Neural-network predictions for materials that may not exist

Task: estimate the ML-r2SCAN result for Sc3Zr2Ga in No. 123.
Answer: imaginary dielectric function ε2 (interband only) at 1.25 eV 31.7

Q: What does ML-r2SCAN give for Ba6MgZr21In8Co14 in No. 160?
A: The imaginary dielectric function ε2 (interband only) at 1.25 eV is 27.4.